Source of all values: a machine-learned model estimating the named method's output, not calculations or measurements. Some random noise has been added.

Within the ML-predicted r²SCAN+rVV10 approximation, the relaxed separation energy per unit area for an interface holding a sheet density of 1.3e15 chlorine atoms per cm² between Pd(001) and Si3N4(0001) (β-silicon nitride structure) (remark: this method failed its lab check) takes the value 1.6 J/m2.
Here the interfacial work of separation for Pb-terminated PbTiO3(100) (tetragonal perovskite structure) coated with Nb(110), with 9.2e14 oxygen atoms per square centimetre at the boundary (remark: this method failed a lab check: a work of adhesion's change between two substrates) is given by ML-predicted r²SCAN+rVV10 as 0.39 J/m2.
The ML-predicted r²SCAN+rVV10 value of the relaxed separation work (lower of the values for leaving the impurity on the film or on the substrate) for an overlayer of W(110) on LaPO4(010) (monazite structure) with oxygen at a dose of 1.2e15 cm^-2 at the buried interface (remark: this method failed a lab check: a work of adhesion's change between two substrates) is about 0.89 J/m2.
The value we adopt for the ML-predicted r²SCAN relaxed work of separation (impurity left on the energetically preferred surface) of the Ta(110)/AlF3(11-20) (rhombohedral trifluoride structure) boundary decorated with a sheet density of 1.0e15 fluorine atoms per cm² (remark: not checked against measurements) is 0.6 J/m2.
With the ML-predicted r²SCAN functional, the relaxed work of separation (impurity left on the energetically preferred surface) for Co(0001) on AlN(10-10) (wurtzite structure) with 9.7 atoms/nm² of phosphorus trapped beneath the film (remark: not checked against measurements) works out to about 1.10 J/m2.
Our ML-predicted r²SCAN+rVV10 estimate of the interfacial work of separation for an overlayer of Cu(001) on Al-terminated V2AlC(0001) (211 MAX structure) with 5.0 carbon atoms per square nanometre at the buried interface (remark: this method has passed no lab check, and failed one on pairs that react) is 3.0 J/m2.
The ML-predicted r²SCAN value of the relaxed work of separation for the Ca(001)/Hf-terminated HfB2(0001) (aluminium diboride structure) junction incorporating carbon impurities at 4.3e14 cm⁻² (remark: not checked against measurements) is about 2.6 J/m2.
The ML-predicted r²SCAN+rVV10 prediction for the work of separation after relaxation of the Pb(001)/RhSi(110) (FeSi structure) interface with chlorine at 0.81 monolayer coverage (remark: this method has passed no lab check, and failed one on pairs that react) is 0.71 J/m2.
For Ir(001) on Ta2O5(110) (B-type pentoxide structure) with 2.7 atoms of boron per square nanometre trapped beneath the film (remark: not checked against measurements), the work of adhesion (energy per area to part the interface into relaxed surfaces, leaving the impurity where the energy is lower) expected from ML-predicted r²SCAN is about 0.88 J/m2.
With exchange and correlation described by ML-predicted r²SCAN, the relaxed work of adhesion for Sn(100) on CeO2(111) (fluorite structure) with 9.6e14 atoms/cm² of chlorine trapped beneath the film (remark: not checked against measurements) is 0.2 J/m2.
For Ni(111) bonded to N-terminated Ta2N(11-21) (ε-Fe2N structure) with a sheet density of 1.3e15 hydrogen atoms per cm² in between (remark: not checked against measurements), ML-predicted r²SCAN gives the relaxed work of separation as 1.5 J/m2.
We report the ML-predicted r²SCAN relaxed separation work (lower of the values for leaving the impurity on the film or on the substrate) for Bi(0001)/GaN(10-10) (wurtzite structure) with hydrogen impurities at 9.9e14 cm⁻² between film and substrate (remark: not checked against measurements) as 0.1 J/m2.
In the case of Ir(001) on Li2SiO3(100) (lithium metasilicate structure) with nitrogen at a coverage of 0.45 ML trapped beneath the film (remark: not checked against measurements), the relaxed work of separation (cost per unit area of detaching the film, with the impurity on the more favourable face) from ML-predicted r²SCAN is 0.1 J/m2.
[ML-predicted r²SCAN+rVV10] The relaxed work of adhesion for MgB-terminated MgB2(10-14) (aluminium diboride structure) coated with Bi(0001), with oxygen at 0.50 monolayer coverage at the boundary (remark: this method has passed no lab check, and failed one on pairs that react) is 0.7 J/m2.
